Machine-learning estimates, not calculations

[surrogate r²SCAN+rVV10] I4/mmm Sr4As2O(101) on P3121 AlPO4(0001): work of separation W_sep = 1.9 J/m^2
[surrogate r²SCAN+rVV10] ScSe(100) on a HgI2(001) substrate (remark: this method failed a lab check: work of separation): work of separation W_sep = 0.8 J/m^2
[surrogate r²SCAN+rVV10] Zr3Te(100) on a Sr3Sn2O7(100) substrate (remark: this method failed a lab check: work of separation): work of separation W_sep = 1.8 J/m^2
[surrogate r²SCAN+rVV10] SrMg(110) on an InP(110) substrate (remark: this method failed a lab check: work of separation): work of separation W_sep = 1.9 J/m^2
[surrogate r²SCAN+rVV10] WC(10-10) on a LaInO3(001) substrate (remark: this method failed a lab check: work of separation): work of separation W_sep = 1.7 J/m^2
[surrogate r²SCAN+rVV10] PtAs2(110) on a BaSnO3(100) substrate: work of separation W_sep = 1 J/m^2
[surrogate r²SCAN+rVV10] BaHfN2(001) on an AlAs(110) substrate: work of separation W_sep = 0.6 J/m^2
[surrogate r²SCAN+rVV10] Fm-3m PaAs(100) on P-3m1 Ag2F(10-10): work of separation W_sep = 2.5 J/m^2
[surrogate r²SCAN+rVV10] ZnIn2Se4(100) on a TlF(100) substrate: work of separation W_sep = 0.1 J/m^2
[surrogate r²SCAN+rVV10] RuAl(110) on a KCl(100) substrate (remark: this method failed a lab check: work of separation): work of separation W_sep = 0.4 J/m^2
[surrogate r²SCAN+rVV10] WC(10-10) on a MgTe2O5(010) substrate (remark: this method failed a lab check: work of separation): work of separation W_sep = 0.8 J/m^2
[surrogate r²SCAN+rVV10] ZnRh2O4(100) on a MgSe(100) substrate: work of separation W_sep = 1.3 J/m^2
[surrogate r²SCAN+rVV10] R-3m Bi(0001) on P-3m1 Hf2N2S(0001) (remark: this method failed a lab check: work of separation): work of separation W_sep = 0.4 J/m^2
[surrogate r²SCAN+rVV10] P63/mmc PdTe(10-11) on Pmn21 AgCd2GaS4(010) (remark: this method failed a lab check: work of separation): work of separation W_sep = 0.8 J/m^2
[surrogate r²SCAN+rVV10] LaBi(100) on a Ni2In3(01-11) substrate: work of separation W_sep = 1.2 J/m^2
[surrogate r²SCAN+rVV10] cubic CdSe(110) on a K3Bi(0001) substrate: work of separation W_sep = 0.6 J/m^2